Surrogate-model predictions for possibly hypothetical materials.

According to an ML model of a dielectric-dependent hybrid with spin–orbit coupling, the La0.5Bi0.5Ga0.25Sc0.75O3/Pb0.5Sr0.5HfO3 heterojunction (substrate: KNbO3(001)) (remark: this method failed a lab check) has a hole barrier from the first layer into the second of 0.1 eV.

According to an ML model of a dielectric-dependent hybrid with spin–orbit coupling, the β-In0.5Al1.5O3/β-Ga1.25Al0.75O3 heterojunction (substrate: β-Al0.25In0.25Ga1.5O3(−201)) (remark: this method failed a lab check) has a hole barrier from the first layer into the second of 0.0 eV.

According to an ML model of a dielectric-dependent hybrid with spin–orbit coupling, the β-Al1.25In0.25Ga0.5O3/β-AlGa0.75In0.25O3 heterojunction (substrate: β-Al0.5Ga1.5O3(−201)) (remark: this method failed a lab check) has a hole barrier from the first layer into the second of -0.1 eV.

According to an ML model of a dielectric-dependent hybrid with spin–orbit coupling, the Ag0.5K0.5TaO3/Pb0.5Ba0.5TiO3 heterojunction (substrate: KNbO3(001)) (remark: this method failed a lab check) has a hole barrier from the first layer into the second of -0.7 eV.